Estimated by a model fitted to DFT

La2O2S(0001) [P-3m1] on a GaS(0001) [P63/mmc] substrate
functional: estimated r²SCAN+rVV10
separation work: 0.3 J/m²

Ni3Sn4(100) [C2/m] on an AlP(100) [F-43m] substrate
functional: estimated r²SCAN+rVV10
remark: this method failed a lab check: work of separation
separation work: 2.3 J/m²

Co(0001) on top of Ti5Si3(10−10)
functional: estimated r²SCAN+rVV10
remark: this method has passed no lab check, and failed one on pairs that react
ideal work of separation (W_sep): 4.4 J/m²

Rb2S(111) [Fm-3m] on a SrCN2(01-12) [R-3m] substrate
functional: estimated r²SCAN+rVV10
separation work: 0.3 J/m²

RuGe(100) [P213] on a CdS(11-20) [P63mc] substrate
functional: estimated r²SCAN+rVV10
separation work: 1.3 J/m²

Pt2Si(101) [I4/mmm] on an Y2BiO2(101) [I4/mmm] substrate
functional: estimated r²SCAN+rVV10
separation work: 1.6 J/m²

LiPb(11-20) [R-3m] on a TiSi2(010) [Cmcm] substrate
functional: estimated r²SCAN+rVV10
separation work: 1.7 J/m²

NiAs(10-10) [P63/mmc] on a MnTiO3(0001) [R-3] substrate
functional: estimated r²SCAN+rVV10
remark: this method failed a lab check: work of separation
separation work: 0.7 J/m²

P42/mnm TiO2(100) on C2/m BaBiO3(111)
functional: estimated r²SCAN+rVV10
separation work: 1.4 J/m²